Machine-learning estimates, not calculations

zinc-blende CdTe, diffusing Ru interstitials with charge +1 by surrogate r2SCAN → energy barrier for diffusion (excluding formation) 0.66 eV
orthorhombic Si2N2O, substitutional N on the O site immediately neighbouring the Ni-on-Si substitution by surrogate HSE06 (remark: shallow levels aren't counted) → transition level above valence band (+2/+1) 0.02 eV